Estimates, from a fitted model

ML-estimated characteristic Debye temperature [K]
Sm₀.₈Ho₀.₂Ru₁.₉₈As₂ 304
Ni₈RuS₈ 385
Si4Co2O 544
IrB 310
FeLa2S4 292
La₀.₃Er₀.₇Mo₆S₈ 330
CoMo3B3 699
HfMn₃ 350
Rh₁.₀₃Fe₀.₉₇VGa 399
Ba2Sn7Au 184
Cr7Sb5As3 338
Hf2ZrSc3NiRh2 (Amm2) 228
LiRh₂Sn 361
Os0.75Ru0.25AsS 434
Re₃Ga 295
In₂Te₈Mo₄ (No. 148) 169
Ta0.13Cr0.87 532
Gd₂InPd₂ 207
TiSi₂Os₂ 363
TlNi₂Te₂ 162
SiSbRh 375
Na3Ta2S11 (P21/c) 216
Sr₂MnZn₂P₂O₂ 290
Ca4AgP3S3O21 408
AgV2Se3.8Te0.2 212
SmCo₃Zn₉ 332
K2HoGe4P7 290
CeNi₂O₂C 380
PtWS 228
Al₂Se₀.₀₂O₂.₉₈ 978
Pt₀.₈Pd₀.₂ (No. 225) 244
LaPbNi 197